Approximate values from a learned model for known or invented materials.

| Crystal | Symmetry | Case | Theory | Remark | Transition level ε(0/+) measured from the VBM [eV] |
|---|---|---|---|---|---|
| Ba2CdAs2 | Pnma | interstitial Ba | ML-r²SCAN with HSE06 band edges | further charges may be stable | 1.01 |
| antimony sulfide | R3m | Sb-site Te (Te_{Sb}) | ML-HSE06 hybrid DFT | further charges may be stable | 0.99 |
| strontium cyanamide | R-3m | Sr-site Y (Y_{Sr}) | ML-r²SCAN with HSE06 band edges | further charges may be stable | 4.01 |
| HgCdSeS | R3m | Cd-site In (In_{Cd}) | ML-r²SCAN+rVV10 with HSE06 band edges | further charges may be stable | 0.65 |
| Ta3MoRh3S2O21 | P-1 | Mn on Ta's site | ML-r²SCAN with HSE06 band edges | further charges may be stable | 0.39 |
| Y3ONS2 | C2/m | F on S's site | ML-r²SCAN with HSE06 band edges | further charges may be stable | 3.14 |
| strontium trisulfide | P-42_1m | S-site P (P_{S}) | ML-HSE06 hybrid DFT | further charges may be stable | 0.60 |
| magnesium fluoride | P4_2/mnm | F-site O (O_{F}) | ML-HSE06 hybrid DFT | further charges may be stable | 1.31 |